At the ML model of a dielectric-dependent hybrid + SOC level, the La₀.₅Y₀.₅InO₃/LaScO₃ heterojunction on SrTiO₃(001) (remark: this method failed a lab check) shows a hole barrier from the first layer into the second of 0.17 eV.
According to ML-r2SCAN+rVV10, GeMo₂O₈(0001) surface in P-3m1 (from the bulk band edges) has an ionization energy of 9.36 eV.
According to ML-r2SCAN with HSE06 band edges, a F-for-O substitution (FO) in barium gallium oxide (Ba₄Ga₂O₇) in P2₁/c (growth conditions giving the lowest defect formation energy) (remark: further charges may be stable) has a formation energy with Fermi level in mid gap of 0.13 eV.
At the ML-DFT (r2SCAN) level, the (001) surface plane of zirconium iron ruthenium carbide (ZrFeRu₂C) in P4/mmm shows a work function of 4.14 eV.